Neural-network predictions for possibly hypothetical materials (not first-principles results).

Formula & Space group & System & Functional & Remark & Result \\
\hline
LaAl0.5In0.5O3/NaTa0.25Sb0.75O3 heterojunction, coherently strained to (001)-oriented KTaO3 & - & - & an ML model of a dielectric-dependent hybrid+SOC & this method failed a lab check & VBM of LaAl0.5In0.5O3 relative to NaTa0.25Sb0.75O3 0.40 eV \\
non-crystalline Hf0.73Si0.24Nb0.03O2.02 & - & - & ML-r²SCAN & a learned potential made the glass & static dielectric constant 14.3 \\
amorphous Sn75Si14Hf11 oxide & - & - & ML-r²SCAN & a learned potential made the glass & static dielectric constant 13.6 \\
monolayer ZrSe3 contacted by Ti2CCl2 & - & - & ML-r2SCAN+rVV10 with HSE06 band edges & this method failed a lab check & Schottky barrier Φ_n 0.41 eV \\
Pb(111)/LaOCl(001) (matlockite type) & - & - & ML-r2SCAN+rVV10 & this method failed a lab check & separation work 0.26 J/m² \\
RaBrCl & Pnma, orthorhombic & - & ML-r2SCAN+rVV10 & without LO-TO splitting & highest Γ-point phonon frequency 164 cm⁻¹ \\
TiN(100) on Ta5Ge3(110) & - & - & ML-r2SCAN+rVV10 & this method failed a lab check & ideal work of separation (W_sep) 2.70 J/m² \\
SrNb2O6 & Pbam & (120) surface, from the bulk band edges & ML-r²SCAN & - & ionization energy 6.45 eV \\
amorphous P56Zr29B15 & - & - & ML-r²SCAN & a learned potential made the glass & mass per unit volume 4.60 g cm⁻³ \\
Zr7MnSi6Sn7Ru10 & Cc, monoclinic & - & ML-r2SCAN+rVV10 & - & Tr(κ_L)/3 of the isotopically pure material at 300 K (BTE, r2SCAN functional) 4.6 W/m-K \\
AuAlSe2 & I-42m, tetragonal & - & ML-HSE06 & - & electronic part of the relative permittivity (ε_el) 5.95 \\
AuInSe2 & R-3m, rhombohedral & - & ML-r2SCAN+rVV10 & - & Tr(κ_L)/3 of the isotopically pure material at 300 K (BTE, r2SCAN functional) 4.4 W/m-K \\
monolayer PdSe2 contacted by TaN(110) & - & - & ML-r2SCAN+rVV10 with HSE06 band edges & this method failed a lab check & Schottky barrier Φ_n 1.19 eV \\
C10H9NO4 & R3 & - & ML-HSE06 & - & predicted bandgap energy 3.76 eV \\
Cd3MgPo4 & Ama2, orthorhombic & - & ML-r²SCAN & - & electron effective mass 0.061 m₀ \\
ZnAl2GeN4 & I-42m, tetragonal & B at an interstitial site & an ML model of the study of a defect (r2SCAN, against HSE06's band edges) & further charges may be stable & defect formation energy E_f (E_F at midgap, most favorable chemical potentials) 5.68 eV \\
monolayer phosphorene on Co(10-10) & - & - & ML-r2SCAN+rVV10 & - & work of adhesion W_adh for rigid separation 3.82 J/m² \\
Fr3AmSb2O6(10-10) slab & P-3m1, trigonal & - & ML-r²SCAN & - & surface energy γ 0.30 J/m² \\
Ta8Nb3In3Rh2 & P-1 & (011) surface & ML-BEEF-vdW, on RPBE's structures & - & adsorption energy ΔE_ads of OH calculated with the BEEF-vdW functional -1.79 eV \\
SrCa2F6 & R-3m, rhombohedral & - & ML-r2SCAN+rVV10 & - & bulk modulus K 87 GPa \\
InGaSb2(112) [zincblende (110)] covered by BaCu2O2(001) & - & - & ML-r2SCAN+rVV10 with HSE06 band edges & - & VBM of BaCu2O2 relative to InGaSb2 -1.03 eV \\
CdB2SiN4 & Pmn2_1, orthorhombic & temperature: 300 & ML-r2SCAN+rVV10 & - & Tr(κ_L)/3 of the isotopically pure material at 300 K (BTE, r2SCAN functional) 28.2 W/m-K \\
HoPtSi(101) slab & Pnma, orthorhombic & - & ML-PBEsol & - & surface energy γ 1.40 J/m² \\
Ba/InGaP2(001) interface & - & - & ML-r2SCAN with HSE06 band edges & this method failed a lab check & Schottky barrier Φ_n 0.67 eV \\
amorphous Si49Sr41La10 oxide & - & - & an ML model of a learned potential & - & density (d) 3.78 g cm⁻³ \\
V(110)/Sr-terminated SrZrO3(101) (orthorhombic perovskite type) & - & - & ML-r2SCAN+rVV10 with HSE06 band edges & - & Schottky barrier Φ_n 0.79 eV \\
Ca4YSbO8 & Cmmm & (010) surface, from the bulk band edges & ML-HSE06 & - & ionization energy 5.68 eV \\
Bi2NiMnO6 & C2/c & - & ML-r2SCAN+U & - & hole effective mass 2.00 m₀ \\
non-crystalline As0.54Ti0.35Ge0.11 & - & - & ML-r2SCAN+rVV10 & a learned potential made the glass & formation energy per atom (E_form) -0.50 eV per atom \\
SrMnSb2(001) slab & P4/nmm, tetragonal & - & ML-r2SCAN+rVV10 & - & work function φ 4.79 eV \\
Pd & Fm-3m & dilute Ti solute & ML-r²SCAN & - & solution energy E_sol (elemental solute reference) -3.23 eV \\
amorphous Ta52Pb29P9Ti10 oxide & - & - & ML-r2SCAN with HSE06's shift & a learned potential made the glass; this method failed a lab check & predicted Tauc band gap 4.17 eV \\